Properties predicted by machine learning for real and hypothetical materials (not calculations)

## Rb₂Se₂O₇ (space group P1), (01-1) slab
ML-r2SCAN results
surface energy: 0.2 J m-2

## ZnTe/Cd0.125Mg0.875Te on CdTe(110)
ML-HSE06 with spin–orbit coupling results
remark: this method failed a lab check
valence band offset of ZnTe with respect to Cd₀.₁₂₅Mg₀.₈₇₅Te: 0.8 eV